Estimated by a model fitted to DFT

crystal, functional, remark, work of separation [J/m²]
C2/m TaSb2(001) on P-31m Ta2N(0001), estimated r2SCAN+rVV10, -, 4.4
hexagonal Ti2AlC(0001) with a hexagonal Ru7B3(11-20) overlayer, estimated r2SCAN+rVV10, -, 5.4
TiAl(101) coating on β-silicon nitride-structured Si3N4(10−10), estimated r2SCAN+rVV10, this method failed its lab check, 3.1
cubic YRh2(100) with a tetragonal FePd(001) overlayer, estimated r2SCAN+rVV10, -, 4.2
Fm-3m TaN(100) on Cmcm TaB(111), estimated r2SCAN+rVV10, -, 3.6
cubic Ac(111) with a TiSi2(001) [Fddd] overlayer, estimated r2SCAN+rVV10, -, 2.3
orthorhombic ZrSi(010) with an orthorhombic Cu2SnTe3(101) overlayer, estimated r2SCAN+rVV10, -, 1.2
InSe(0001) [P-6m2] with an orthorhombic BaH2(001) overlayer, estimated r2SCAN+rVV10, -, 0.4
P42/mnm MnF2(110) on P42/mnm RuIn3(101), estimated r2SCAN+rVV10, -, 1
P63/mmc Ti2AlC(0001) on Fm-3m BaF2(111), estimated r2SCAN+rVV10, this method failed a lab check: work of separation, 1.2
InSe(0001) [P63/mmc] with a hexagonal CdS(0001)A overlayer, estimated r2SCAN+rVV10, -, 0.3
hexagonal BN(0001) with a trigonal SrMg2Bi2(10-11) overlayer, estimated r2SCAN+rVV10, -, 0.3
cubic Bi4Si3O12(100) with a cubic KBr(100) overlayer, estimated r2SCAN+rVV10, -, 0.5
cubic Ar(111) with a cubic Pb(111) overlayer, estimated r2SCAN+rVV10, this method failed a lab check: work of separation, 0.2
Pbcn FeAl3Si2(100) on P63/mmc Hf(10-10), estimated r2SCAN+rVV10, -, 3.7
Fd-3m Bi2Ir2O7(111) on P-3m1 SrMg2As2(0001), estimated r2SCAN+rVV10, this method failed a lab check: work of separation, 1.8
tetragonal MoO2(001) with a hexagonal ThNi2(0001) overlayer, estimated r2SCAN+rVV10, -, 2.7
orthorhombic V6Si5(010) with a hexagonal Re(0001) overlayer, estimated r2SCAN+rVV10, -, 4.8
cubic Li(100) with a cubic HfIr3(110) overlayer, estimated r2SCAN+rVV10, -, 3.3
F-43m CdTe(110) on R-3m RbLaO2(10-14), estimated r2SCAN+rVV10, -, 0.5
cubic CdTe(100) with an orthorhombic NiSi(011) overlayer, estimated r2SCAN+rVV10, this method failed a lab check: work of separation, 0.8
Pm-3n V3Ge(100) on I-43d Cu15Si4(100), estimated r2SCAN+rVV10, -, 3.7
cubic Pt(100) with an orthorhombic IrGe(011) overlayer, estimated r2SCAN+rVV10, -, 3.5
I-42d SiO2(100) on Fm-3m SrCl2(110), estimated r2SCAN+rVV10, -, 1.7
rhombohedral Ti5Al2C3(0001) with a cubic LaNi2(111) overlayer, estimated r2SCAN+rVV10, -, 2.9
tetragonal BiOF(001) with a tetragonal ZrAl3(001) overlayer, estimated r2SCAN+rVV10, this method failed a lab check: work of separation, 1
Ce(111) on W5Si3(101) (W5Si3 structure), estimated r2SCAN+rVV10, "this method has passed no lab check, and failed one on pairs that react", 3.4
rhombohedral B13C2(0001) with a hexagonal Co(0001) overlayer, estimated r2SCAN+rVV10, -, 4.1
cubic Cu3Au(110) with a monoclinic Pd7Se2(100) overlayer, estimated r2SCAN+rVV10, -, 2.7
Nb(110) coating on Ta2O5(100), estimated r2SCAN+rVV10, this method failed a lab check: a work of adhesion's change between two substrates, 2.2
rhombohedral RbSmO2(10-14) with an orthorhombic Gd3NbO7(010) overlayer, estimated r2SCAN+rVV10, -, 1.1
cubic ZnRh2O4(100) with a cubic LiZn(100) overlayer, estimated r2SCAN+rVV10, this method failed a lab check: work of separation, 3.6